# ML estimates for known or invented materials

strontium gold fluoride (Sr2AuF8) [C2/m]; ML-r2SCAN+U; mean electron mass: 13.6 m_e